Estimated by a model fitted to DFT

{"compound": "tetragonal rutile SnO2", "system": "W replacing a Sn atom paired with an O interstitial", "method": "estimated HSE06", "energy gain upon W_Sn(0) + O_i(0) → W_Sn–O_i(0) [eV]": 2.09}
{"compound": "alpha-Al2O3", "space_group": "R-3c", "system": "Li_i interstitial beside a P_O substitution", "method": "estimated HSE06", "binding energy of the pair in charge state +3 [eV]": -0.32}
{"compound": "monoclinic HfO2", "system": "substitutional As on the O site next to substitutional Ti on the Hf site", "method": "estimated HSE06", "binding energy for E_F pinned at mid-gap [eV]": 0.8}
{"compound": "4H-SiC", "system": "nearest-neighbour configuration of one N atom in an interstitial position and Cl substituting for C", "method": "estimated HSE06", "binding energy with the Fermi level at mid-gap [eV]": 1.74}
{"compound": "zinc-blende ZnSe", "system": "1NN complex of Ni occupying one Zn site with Y occupying one Zn site", "method": "ML-estimated HSE06", "E_B (neutral) [eV]": 0.99}
{"compound": "baddeleyite (ZrO2)", "system": "Zn substituting for Zr with one Si atom in place of a host Zr atom as its nearest neighbour", "method": "surrogate HSE06", "stabilization energy of the pair in Si_Zr(0) + Zn_Zr(0) → Si_Zr–Zn_Zr(0) [eV]": 1.01}
{"compound": "beta-Si3N4", "system": "complex of In substituting for Si and a N atom at an interstitial site", "method": "ML-HSE06", "binding energy with the Fermi level at the conduction band's bottom [eV]": -1.2}
{"compound": "litharge-type SnO", "system": "Fe on Sn's site next to interstitial H", "method": "ML-estimated HSE06", "binding energy in the neutral charge state [eV]": 0.31}